ML estimates for possibly hypothetical materials (not calculations):

When Ni2CoMoO6 (P-1) is calculated with ML-HSE06, the electronic permittivity is 5.49.

We ran ML-r2SCAN on Cs$_{3}$Tl$_{3}$Si$_{2}$GeTe$_{9}$ (C2/m) and found that its electronic permittivity is 6.94.

We ran ML-HSE06 on Rb$_{3}$Mo$_{2}$Br$_{9}$ (P6$_{3}$/mmc) and found that its electronic permittivity is 3.39.

We ran ML-r2SCAN on KNb3O8 (Ibam) and found that its electronic permittivity is 5.01.

We ran ML-HSE06 on GaAlWO6 (P-31c) and found that its electronic permittivity is 4.56.

When KAlSe$_{2}$ (I4/mcm) is calculated with ML-r2SCAN, the electronic permittivity by r2SCAN is 4.34.

When Mn2HF3 (C2/m) is calculated with ML-HSE06, the electronic permittivity is 2.56.

When Cs$_{2}$Mo$_{2}$O$_{7}$ (Cc) is calculated with ML-r2SCAN+U and HSE06, the electronic permittivity is 2.87.

When Tl$_{2}$AlF$_{5}$ (P4/mmm) is calculated with ML-r2SCAN, the electronic permittivity by r2SCAN is 2.75.

When Na$_{2}$Co$_{4}$W$_{4}$SiO$_{16}$F$_{6}$ (C2/m) is calculated with ML-r2SCANh, the electronic permittivity is 3.30.

We ran ML-HSE06 on ZrTaSnAsO$_{8}$ (P$\bar{1}$) and found that its electronic permittivity is 4.32.

We ran ML-HSE06 on SrAuYSe$_{3}$ (Cmcm) and found that its electronic permittivity is 7.06.

We ran ML-r2SCAN on Na$_{2}$Cr$_{2}$SiSe$_{6}$ (C2/m) and found that its electronic permittivity by r2SCAN is 7.60.

When BaLu$_{2}$Hf$_{4}$S$_{12}$ (C2/m) is calculated with ML-HSE06, the electronic permittivity is 5.41.

We ran ML-r2SCAN on Cs$_{2}$GaF$_{5}$ (P4/mmm) and found that its electronic permittivity by r2SCAN is 2.08.

When K$_{2}$HfF$_{6}$ (P2$_{1}$/c) is calculated with ML-PBE0, the electronic permittivity is 1.93.

When Ce$_{3}$AsN$_{3}$ (R$\bar{3}$) is calculated with ML-r2SCAN, the electronic permittivity by r2SCAN is 15.1.

We ran ML-r2SCAN on Ag$_{2}$Al$_{2}$O$_{3}$S (C2) and found that its electronic permittivity by r2SCAN is 4.26.

When NaBa$_{4}$Al$_{2}$B$_{8}$O$_{18}$Cl$_{3}$ (P4$_{2}$nm) is calculated with ML-r2SCAN, the electronic permittivity by r2SCAN is 2.76.

We ran ML-r2SCAN and r2SCAN+rVV10 on Si$_{4}$TeSe$_{2}$S (Aem2) and found that its electronic permittivity is 11.1.

We ran ML-r2SCAN on GdTiNbO6 (P21/c) and found that its electronic permittivity by r2SCAN is 5.03.

We ran ML-HSE06 on RbReO$_{3}$S (P2$_{1}$/c) and found that its electronic permittivity is 2.84.

When Co$_{2}$ZrMoO$_{6}$ (P2$_{1}$/c) is calculated with ML-HSE06, the electronic permittivity is 5.69.

When Al6Ga5Se3F25 (P3m1) is calculated with ML-r2SCAN and r2SCAN+rVV10, the electronic permittivity is 2.60.

When BaAgAlF$_{6}$ (P312) is calculated with ML-HSE06, the electronic permittivity is 2.08.

We ran ML-HSE06 on SrZn$_{2}$P$_{2}$ (Cm) and found that its electronic permittivity is 9.2.

When Na$_{2}$Pb$_{2}$O$_{3}$ (I2$_{1}$3) is calculated with ML-r2SCAN, the electronic permittivity is 5.11.

When Sr$_{2}$ZnMoO$_{6}$ (C2/m) is calculated with ML-r2SCAN, the electronic permittivity is 4.90.

We ran ML-HSE06 on KRb3Pu2H12 (P-3m1) and found that its electronic permittivity is 3.32.

We ran ML-r2SCAN on HgBe$_{3}$S$_{4}$ (P$\bar{4}$3m) and found that its electronic permittivity by r2SCAN is 5.77.

We ran ML-HSE06 on LiMnP3O9 (P212121) and found that its electronic permittivity is 2.50.

We ran ML-HSE06 on Ni2AlO2(GdO3) (Pbam) and found that its electronic permittivity is 4.20.